Surrogate-model predictions for possibly hypothetical materials (not first-principles results)

| compound | space group | functional | least unscreened plasma energy over polarisations [eV] |
|---|---|---|---|
| Au2SnTe | P4/mmm | ML-r2SCAN | 7.71 |
| CaFe4B4 | P42/n | ML-r2SCAN | 0.73 |
| Sc8BSe3Te4 | R-3m, #166 | ML-r2SCAN | 2.01 |
| Ga6Pt5As | Immm | ML-r2SCAN | 4.37 |
| Re7P3 | P63mc | ML-r2SCAN | 1.94 |
| Sr-Au-Sn compound SrAu2Sn2 | P-42m, #111 | ML-r2SCAN | 4.83 |
| La-Pd-Sn compound La2PdSn7 | P4mm, #99 | ML-r2SCAN | 2.13 |
| Ni5P (nickel phosphide) | C2/m, #12 | ML-r2SCAN | 3.24 |
| Bi4GaAl2 | R-3m | ML-r2SCAN | 4.03 |
| LaPt3Th2 | Cmmm | ML-r2SCAN | 3.82 |
| Ca-Pd-Zn-Fe compound Ca2Pd4ZnFe3 | P-4m2, #115 | ML-r2SCAN | 3.40 |
| Ca2MnFeAs4Rh3 | P21/c, #14 | ML-r2SCAN | 1.62 |